These calculated values have been blurred a little, so none is exact

α-quartz SiO2, Mg substituting for Si next to Sn on the Si site
functional: approximate HSE06
remark: the host may rearrange around Mg_Si–Sn_Si(0); the host may rearrange around Mg_Si(0)
binding energy, neutral complex from neutral partners: 1.06 eV

Al2O3, Ta_i, q = +2, θ-phase, unpaired electrons: 1
functional: approximate r2SCAN
energy barrier for diffusion (excluding formation) (along [0 0 1]): 1.98 eV

monoclinic HfO2, substitutional tantalum on the hafnium sublattice beside nitrogen replacing an oxygen atom
functional: approximate HSE06
defect-pair binding energy for N_O(-1) + Ta_Hf(-1) → N_O–Ta_Hf(-2): -0.2 eV

wurtzite AlN in P63mc, first-neighbour pair formed by a single Al vacancy and Sc occupying one Al site
functional: approximate HSE06
remark: Sc_Al–v_Al can rearrange into a lower defect
transition level for 0/-1 relative to the VBM: 1.72 eV